Surrogate-model predictions

[ML-predicted hybrid DFT (HSE06)] β-silicon nitride, defect pair of a niobium dopant on a silicon site and a zirconium dopant on a silicon site (Nb_Si–Zr_Si): binding energy (positive if they attract) (Nb_Si(0) + Zr_Si(0) → Nb_Si–Zr_Si(0)) = 0.41 eV
[ML-estimated hybrid DFT (HSE06)] IGZO (space group P2/m, No. 10), defect pair of an arsenic dopant on a zinc site and antisite zinc on the gallium sublattice (As_Zn–Zn_Ga), long-range-ordered alloy: binding energy (positive if they attract) (As_Zn(+2) + Zn_Ga(-1) → As_Zn–Zn_Ga(+1)) = 0.79 eV
[ML-estimated hybrid DFT (HSE06)] monoclinic zirconium oxide (space group P2_1/c, No. 14), defect pair of a chlorine dopant on an oxygen site and a hafnium dopant on a zirconium site (Cl_O–Hf_Zr): binding energy (positive if they attract) (Cl_O(-1) + Hf_Zr(0) → Cl_O–Hf_Zr(-1)) = 0.16 eV
[ML-predicted hybrid DFT (HSE06)] 4H-silicon carbide (space group P6_3mc, No. 186), defect pair of a silver dopant on a silicon site and a nitrogen dopant on a carbon site (Ag_Si–N_C): binding energy (positive if they attract) (Ag_Si(0) + N_C(+1) → Ag_Si–N_C(+1)) = 0.92 eV